Neural-network predictions for possibly hypothetical materials

Q: What does ML-r2SCAN with HSE06 band edges give for Ni2In3 on Si(111), with segregated Se (remark: this method failed a lab check)?
A: The φBn is 0.48 eV.

Q: What does ML-r2SCAN give for Y2PtSb2 (P63mc, No. 186)?
A: The estimated band gap Eg is 0.00 eV.

Q: What does ML-r2SCAN with HSE06's shift give for Si–B–La–Sr–O–N glass (24.8 at.% Si, 6.8 at.% B, 4.8 at.% La, 3.6 at.% Sr, 38.4 at.% O and 21.6 at.% N) (remark: a learned potential made the glass; this method failed a lab check)?
A: The estimated Tauc optical gap is 5.04 eV.

Task: estimate the ML-r2SCAN result for the (011) surface of Sc5Ti2P4O2 (C2).
Answer: surface energy γ 1.35 J/m2